Estimated by a model fitted to DFT

We ran ML-predicted r2SCAN+rVV10 on Ti5Al2C3(0001) covered by LaRu2(111) and found that its work per unit area to separate the interface into two free surfaces is 3.01 J/m².
When Ni(001) on an Al2SiO5(101) (andalusite type) substrate is calculated with ML-predicted r2SCAN+rVV10 (remark: this method failed a lab check: a work of adhesion's change between two substrates), the reversible work per unit area to separate the interface into two free surfaces is 1.23 J/m².
We ran ML-predicted r2SCAN+rVV10 on ZrN(100) covered by VRh3(100) and found that its work per unit area to separate the interface into two free surfaces is 3.26 J/m².
When P4/nmm ThOS(001) on I41/amd TiO2(112) is calculated with ML-predicted r2SCAN+rVV10, the work per unit area to separate the interface into two free surfaces is 1.25 J/m².
We ran ML-predicted r2SCAN+rVV10 on RbNdSe2(0001) covered by Bi2Ru2O7(111) (remark: this method failed a lab check: work of separation) and found that its work per unit area to separate the interface into two free surfaces is 0.51 J/m².
We ran ML-predicted r2SCAN+rVV10 on P4/nmm ZrSiSe(001) on Pm-3m LuMg(110) and found that its work per unit area to separate the interface into two free surfaces is 1.64 J/m².
When RbLaO2(10-14) covered by Ga(001) is calculated with ML-predicted r2SCAN+rVV10 (remark: this method failed a lab check: work of separation), the work per unit area to separate the interface into two free surfaces is 0.79 J/m².
When NiSi2(111) covered by LaRh(010) is calculated with ML-predicted r2SCAN+rVV10, the work per unit area to separate the interface into two free surfaces is 2 J/m².
We ran ML-predicted r2SCAN+rVV10 on IrF3(10-14) covered by KI(100) and found that its work per unit area to separate the interface into two free surfaces is 1.21 J/m².
When Ag2O(100) covered by Co2AlSi2(11-20) is calculated with ML-predicted r2SCAN+rVV10 (remark: this method failed a lab check: work of separation), the work per unit area to separate the interface into two free surfaces is 2.89 J/m².
We ran ML-predicted r2SCAN+rVV10 on MgSc2S4(100) covered by Cu2ZnGeS4(001) and found that its work per unit area to separate the interface into two free surfaces is 0.71 J/m².
We ran ML-predicted r2SCAN+rVV10 on Be(0001) on a Sc-ended ScB2(0001) (aluminium diboride type) substrate (remark: this method has passed no lab check, and failed one on pairs that react) and found that its reversible work per unit area to separate the interface into two free surfaces is 3.23 J/m².
When Fm-3m Pt(100) on Pm-3m NiAl(110) is calculated with ML-predicted r2SCAN+rVV10, the work per unit area to separate the interface into two free surfaces is 4.66 J/m².
We ran ML-predicted r2SCAN+rVV10 on Ti2GaN(10-10) covered by NdCd(110) and found that its work per unit area to separate the interface into two free surfaces is 1.63 J/m².
When Cu3NbS4(110) covered by RbPrSe2(10-14) is calculated with ML-predicted r2SCAN+rVV10, the work per unit area to separate the interface into two free surfaces is 0.73 J/m².
We ran ML-predicted r2SCAN+rVV10 on Pm-3m TmMg(100) on Aem2 Ta3S2(010) and found that its work per unit area to separate the interface into two free surfaces is 2.07 J/m².
We ran ML-predicted r2SCAN+rVV10 on LaYO3(100) covered by MgF2(100) and found that its work per unit area to separate the interface into two free surfaces is 1.11 J/m².
We ran ML-predicted r2SCAN+rVV10 on RbHoS2(0001) covered by PdTe(0001) (remark: this method failed a lab check: work of separation) and found that its work per unit area to separate the interface into two free surfaces is 0.43 J/m².
When AlP(110) covered by Fe4N(110) is calculated with ML-predicted r2SCAN+rVV10 (remark: this method failed a lab check: work of separation), the work per unit area to separate the interface into two free surfaces is 2.45 J/m².
When SiS2(100) covered by K2SO4(100) is calculated with ML-predicted r2SCAN+rVV10, the work per unit area to separate the interface into two free surfaces is 0.25 J/m².
When Ca3GeO(121) covered by LuPd(110) is calculated with ML-predicted r2SCAN+rVV10 (remark: this method failed a lab check: work of separation), the work per unit area to separate the interface into two free surfaces is 1.24 J/m².
We ran ML-predicted r2SCAN+rVV10 on Ca4As2O(101) covered by CuAlTe2(001) and found that its work per unit area to separate the interface into two free surfaces is 0.67 J/m².
We ran ML-predicted r2SCAN+rVV10 on SrN6(001) covered by CoGe2(110) (remark: this method failed a lab check: work of separation) and found that its work per unit area to separate the interface into two free surfaces is 0.72 J/m².
We ran ML-predicted r2SCAN+rVV10 on Cmcm CaAg(001) on C2/m NbTe2(20-1) and found that its work per unit area to separate the interface into two free surfaces is 1.34 J/m².